Estimates, from a fitted model

Columns: ML-estimated band gap [eV]; ML-estimated volume per atom V₀ [Å³ per atom]; ML-estimated bulk modulus [GPa]; ML-estimated formation enthalpy [eV/atom]; ML-estimated Debye temperature θ_D [K]
CsTlBr0.5Cl1.5 3.9, 35.9, 14.8, -1.59, 117
Zn(ClO3)2 6.9, 14.31, 20.9, -0.42, 272
Rb2Li3Zn6Rh3O13 2.1, 12.00, 92, -1.61, 371
Sb2Te1.44Se1.56 0.37, 29.3, 41.6, -0.20, 178
Rb3Er2In6Ga3S18 2.8, 25.9, 30.7, -1.19, 218
Sm4Lu3Fe3O15 2.2, 13.00, 159, -3.19, 437
LiRuO2 0.31, 9.37, 138, -1.51, 461
SnSeO4 4.4, 14.46, 31.6, -1.37, 256